Machine-learning estimates, not calculations

Crystal & Method & Interface separation energy [J m⁻²] \\
\hline
Hf₃Si₂(110) on Pd₂Ge(10-10) & ML-r2SCAN+rVV10 & 4.17 \\